# A fitted model's guesses for materials that may not exist (not calculations)

two-layer FeBr3 by ML-r2SCAN+rVV10 (remark: this method failed a lab check) => work of separation 0.202 J/m²
monoclinic LiCaCdNdO4 in Pc, V_Li center by an ML model of the study of a defect (r2SCAN, against HSE06's band edges, with one trapped carrier's self-interaction removed) (remark: further charges may be stable) => defect's formation energy in mid-gap, under the growth that favours it 0.71 eV
a-Si0.67La0.22Sr0.11Ox by ML-r2SCAN+rVV10 (remark: a learned potential made the glass) => formation energy -3.22 eV/atom
triclinic Sr2Sb2O5 in P1 by ML-HSE => predicted band gap 3.13 eV
cubic antiperovskite Ca3PN(110)/bcc Nb(110) interface by ML-r2SCAN+rVV10 (remark: this method failed a lab check) => work of separation 1.66 J/m²
amorphous Zn61As25Al14 oxide by ML-r²SCAN (remark: a learned potential made the glass) => static dielectric constant 11.0
tetragonal Li8Te in I4/mmm by ML-r²SCAN => bulk modulus 18.2 GPa
a-Ti0.44Sc0.39Zr0.15Si0.02Ox by ML-r2SCAN+rVV10 (remark: a learned potential made the glass) => formation energy -3.55 eV/atom